crystal & theory & remark & hole barrier from the first layer into the second [eV] \\
\hline
junction between InAs$_{1-x}$P$_{x}$ (x = 0.8125) and InP, (110) orientation, at the in-plane lattice constant of MgS$_{0.9375}$Te$_{0.0625}$ & ML-HSE06+SOC & this method failed a lab check & 0.16 \\
Zn0.3125Cd0.6875Se/In0.3125Al0.125Ga0.5625As0.625P0.375 on GaSb(001) & ML-HSE06+SOC & this method failed a lab check & -0.80 \\
junction between Al$_{x}$Ga$_{1-x}$As (x = 0.1875) and Si, (001) orientation, at the in-plane lattice constant of GaAs & ML-HSE06+SOC & this method failed a lab check & 0.00 \\
junction between In$_{0.5}$Al$_{0.3125}$Ga$_{0.1875}$P and In$_{x}$Al$_{1-x}$As (x = 0.5625), (001) orientation, at the in-plane lattice constant of In$_{0.9375}$Ga$_{0.0625}$P & ML-HSE06+SOC & this method failed a lab check & -0.26 \\
junction between InP and AlAs$_{1-x}$Sb$_{x}$ (x = 0.75), (001) orientation, at the in-plane lattice constant of InP & ML-HSE06+SOC & this method failed a lab check & -0.72 \\
junction between GaP$_{1-x}$Sb$_{x}$ (x = 0.0625) and Si, (001) orientation, at the in-plane lattice constant of Zn$_{0.6875}$Cd$_{0.3125}$S & ML-HSE06+SOC & this method failed a lab check & -0.06 \\
AlAs0.5625P0.4375/AlAs0.3125P0.6875 on GaAs(001) & ML-HSE06+SOC & this method failed a lab check & 0.07 \\
In0.4375Ga0.5625As0.4375Sb0.5625/In0.1875Al0.8125As0.6875Sb0.3125 on InAs(001) & ML-HSE06+SOC & this method failed a lab check & 0.39 \\
junction between In$_{0.5}$Ga$_{0.5}$As$_{0.8125}$P$_{0.1875}$ and AlSb, (001) orientation, at the in-plane lattice constant of InAs & ML-HSE06+SOC & this method failed a lab check & -0.09 \\
junction between In$_{0.125}$Al$_{0.875}$As$_{0.0625}$P$_{0.9375}$ and AlAs, (001) orientation, at the in-plane lattice constant of GaAs & ML-HSE06+SOC & this method failed a lab check & -0.28 \\
junction between InAs and In$_{0.5}$Al$_{0.375}$Ga$_{0.125}$As$_{0.75}$Sb$_{0.25}$, (110) orientation, at the in-plane lattice constant of GaSb & ML-HSE06+SOC & this method failed a lab check & -0.11 \\
junction between In$_{x}$Ga$_{1-x}$As (x = 0.125) and Al$_{0.3125}$Ga$_{0.6875}$As$_{0.75}$P$_{0.25}$, (001) orientation, at the in-plane lattice constant of GaSb & ML-HSE06+SOC & this method failed a lab check & 0.16 \\